{"formula": "Ba6SbP2I3", "sg": "C2/m", "xc": "ML-HSE06", "estimated band-gap energy [eV]": 1.63}
{"formula": "V impurity in Pt at T = 800 K", "xc": "ML-r2SCAN", "intergranular segregation free energy [eV]": 0.01}
{"formula": "CuGaS2(110) covered by RbBr(110), fit 2", "xc": "ML-r2SCAN+rVV10", "remark": "this method failed a lab check", "ideal work of separation (W_sep) [J/m^2]": 0.30}
{"formula": "silver hafnium sulfide (Ag2HfS3)", "sg": "C2/m", "xc": "ML-HSE06", "enthalpy of formation [eV per atom]": -0.94}
{"formula": "Ba2PtAuN", "sg": "P4/mmm", "case": "neutral N vacancy, N-rich", "xc": "ML-r2SCAN", "ΔEf [eV]": 1.89}
{"formula": "a-HfNi (atomic ratio Hf:Ni = 93:7, ρ = 2.167 g/cm³)", "xc": "ML-r2SCAN+rVV10", "remark": "a learned potential made the glass", "energy of formation [eV per atom]": 0.17}
{"formula": "CaSn7(SCN)8F8", "sg": "Cm", "xc": "ML-r2SCAN+rVV10", "enthalpy of formation [eV per atom]": -0.75}
{"formula": "amorphous SiO2/HfO2 interface modified by an oxide layer of 50 at.% Ho and 50 at.% In on a cation basis", "xc": "ML-r2SCAN", "remark": "a learned potential made the glass; this method failed a lab check; the HfO2 is largely crystalline", "threshold voltage shift [V]": -0.225}
{"formula": "PdCu3 on BAs(110)", "xc": "ML-r2SCAN", "interfacial energy [J/m^2]": 1.25}
{"formula": "ZnCoF4", "sg": "P21/c", "xc": "ML-r2SCAN+U", "hole mass [m0]": 19.6}
{"formula": "HfPd3/InAs(100) Schottky junction", "xc": "ML-r2SCAN", "interfacial energy [J/m^2]": 1.09}
{"formula": "BiVSiO6", "sg": "P1", "xc": "ML-r2SCAN", "high-frequency dielectric constant ε∞ (r2SCAN)": 4.23}
{"formula": "Sb(0001) deposited on AlPO4(10−12)", "xc": "ML-r2SCAN+rVV10 with HSE06 band edges", "n-type Schottky barrier height [eV]": 2.64}
{"formula": "amorphous Sb68Al32 oxide", "xc": "ML-r2SCAN", "remark": "a learned potential made the glass", "estimated band gap Eg including band-tail states [eV]": 2.61}
{"formula": "Y-Sc-Al-Pd compound YScAl8Pd2", "sg": "I4/m", "xc": "ML-r2SCAN", "plasma frequency [eV]": 3.84}
{"formula": "ordered K0.75Na0.25InTe2", "sg": "I-42d", "xc": "ML-r2SCAN", "enthalpy of formation [eV per atom]": -0.83}